Estimated by a model fitted to DFT

HfO4Zr in Pc, C-B pair (CO–BHf), alloy with ordered site occupancy
functional: ML-estimated HSE06
binding energy of the complex (> 0 is attractive) for EF at the CBM: -0.09 eV

α-quartz GeO2, Zn-S pair (ZnGe–SO)
functional: estimated HSE06
binding energy of the complex (> 0 is attractive) for S(O)^2+ + Zn(Ge)^0 ⇌ (S(O)–Zn(Ge))^2+: 4.51 eV

wurtzite GaN in P63mc, Cl-C pair (ClN–CGa)
functional: ML-predicted HSE06
binding energy of the complex (> 0 is attractive) for C(Ga)^+ + Cl(N)^2+ ⇌ (C(Ga)–Cl(N))^3+: 0.35 eV

tetragonal rutile O2Sn, K-C pair (KSn–CSn)
functional: ML-estimated HSE06
binding energy of the complex (> 0 is attractive) for C(Sn)^0 + K(Sn)^3- ⇌ (C(Sn)–K(Sn))^3-: 1.26 eV

alpha-quartz O2Si in P3221, Be-Al pair (Be(i)–Al(Si))
functional: surrogate HSE06
binding energy of the complex (> 0 is attractive) for Al(Si)^- + Be(i)^2+ ⇌ (Al(Si)–Be(i))^+: 2.89 eV

monoclinic HfO2 in P21/c, Sr on Hf's site next to interstitial vanadium (V, which isn't a vacancy)
functional: ML-predicted HSE06
binding energy of the complex (> 0 is attractive) for Sr(Hf)^0 + vanadium(i)^3+ ⇌ (Sr(Hf)–vanadium(i))^3+: 0.41 eV

wurtzite BeO, Na-O pair (Na(i)–O(Be))
functional: ML-estimated HSE06
binding energy of the complex (> 0 is attractive) for EF at the VBM: -1.09 eV

cubic Y2O3 in Ia-3, Mg on Y's site next to a vacancy of O
functional: surrogate HSE06
binding energy of the complex (> 0 is attractive) for Mg(Y)^- + V(O)^+ ⇌ (Mg(Y)–V(O))^0: 0.66 eV